Output of a DFT surrogate for materials that may not exist (not simulated directly):

Calculations on Fm-3m Na2S(111) on P63/mmc LiNbO2(0001) with ML-r2SCAN+rVV10 (remark: this method failed a lab check) yield a work of separation of 1.11 J/m².
With ML-r2SCAN+rVV10, we obtain for Er(0001) covered by K3P(10-10) (remark: this method failed a lab check) a work of separation of 0.92 J/m².